Estimated by a model fitted to DFT

YZn(100)/ZnAl$_{2}$S$_{4}$(100) | surrogate r²SCAN+rVV10 (remark: this method failed a lab check: work of separation) | work of separation (WoS): 2.4 J/m^2
YH$_{2}$(110)/GeS(001) | surrogate r²SCAN+rVV10 (remark: this method failed a lab check: work of separation) | work of separation (WoS): 1.6 J/m^2